Read every value below as a machine-learned estimate of what the stated method would give, not as a calculation or measurement. Some random noise has been added.

Q: What is the ML-estimated r2SCAN+rVV10 separation energy per unit area (after relaxation, impurity kept on the side that minimizes the energy) for Mo-ended CuAl2-type Mo2B(001) covered first with Mn at an areal density of 8.2 nm^-2 and then with TiN(001) (remark: this method has passed no lab check, and failed one on pairs that react)? A: 3.6 J/m².
The binding energy (cost of moving the two defects far apart, all species neutral) obtained with ML-estimated HSE06 for Fe substituting for Si immediately neighbouring vanadium occupying one Si site in SiGe is 1.5 eV.
At the ML-estimated HSE06 level, the association energy (energy released on pairing, with all species neutral) for the first-neighbour pair formed by the Sc_i defect and C at a site normally held by Si in SiGe, ordered as zinc blende (the real alloy is random) is about 0.6 eV.
The ML-estimated r2SCAN functional places the segregation energy (dopant energy at the best interface site minus that inside the semiconductor) for an interface between GdSi2 and Ge(111) containing N on a host lattice site (remark: an idealized interface) at about -3.7 eV.
System: a film of Pt(111) on rhenium trioxide-type ReO3(110) with 6.3e14 atoms/cm² of C at the interface (remark: not checked against measurements); functional: ML-estimated r2SCAN; interfacial work of separation: 0.5 J/m².
ML-estimated HSE06 | the nearest-neighbour configuration of an interstitial H atom and a single Pd atom replacing Zr in monoclinic ZrO2 | pairing energy (isolated neutral defects minus neutral pair, positive if bound) | 4.9 eV
Using ML-estimated r2SCAN, we find that the dopant segregation energy (best interface site relative to the semiconductor interior, negative if the interface is preferred) for N at a site normally held by Si in the interfacial region of TiRu/Si(001) (remark: an idealized interface) is -2.3 eV.
Density functional theory with ML-estimated r2SCAN puts the impurity-modified work of separation for the Pd(001)/Sr-ended SrSnO3(010) (orthorhombic perovskite structure) stack with Mg at an areal density of 12.3 nm^-2 between the layers (remark: not checked against measurements) at 0.91 J/m².
For the pair binding strength (energy by which the neutral pair lies below its separate neutral constituents) for the first-neighbour pair formed by substitutional H on the Si site and a single F interstitial in SiGe, the ML-estimated HSE06 value is 1.7 eV.
Q: What is the ML-estimated HSE06 full dissociation energy (cost of separating the cluster into a vacancy and individual dopants, all neutral) for the vacancy-dopant cluster SnCV in Si? A: 1.8 eV.
The entry for the vacancy-centred Bi3V cluster in Ge (Fd-3m) (remark: all defects neutral) records the ML-estimated HSE06 total binding energy as about 4.8 eV.
Evaluating the work of separation (relaxed, with the impurity staying on whichever surface gives the lower energy) for Bi(0001)/MnP-type NiSi(111) with a sheet density of 4.4e14 Zr atoms per cm² between film and substrate (remark: not checked against measurements) with ML-estimated r2SCAN gives 1.5 J/m².
The predicted interfacial segregation energy for substitutional Ga located at the Ge(001)/Ta boundary (remark: an idealized interface), using ML-estimated r2SCAN, is -0.15 eV.
Going by ML-estimated HSE06, the interstitial trapping energy (energy before capture minus energy after, neutral charge states throughout) for a single Be3V defect in Si (Fd-3m) with a single Mn interstitial attached should be 2.2 eV.
Note that the ML-estimated HSE06 pairing energy (isolated neutral defects minus neutral pair, positive if bound) for SiGe, ordered as zinc blende (the real alloy is random) with the Ag_Ge substitutional defect sitting right next to the O interstitial is about 0.48 eV.
In the case of Sb(0001) on X1 oxyorthosilicate-type La2SiO5(100) with F at a coverage of 1.17 ML where the two meet (remark: not checked against measurements), the relaxed work of adhesion from ML-estimated r2SCAN is 0.9 J/m².
Entry for one Zr atom in an interstitial position attached to the B4V cluster in germanium: ML-estimated HSE06 interstitial trapping energy (energy before capture minus energy after, neutral charge states throughout) = about 5.22 eV.
Checked the ML-estimated HSE06 neutral-pair binding energy for P at a site normally held by O directly beside an extra Cu atom between lattice sites in anatase TiO2 and got 2.5 eV.
